ML estimates for materials that may not exist.

tetragonal Pd₇InSi₂ [I4/mmm]
functional: ML-OFR2
predicted E_gap: 0.00 eV

cubic RaO [Fm3̄m]
functional: ML-GW (G0W0 from HSE06)
predicted E_gap: 3.89 eV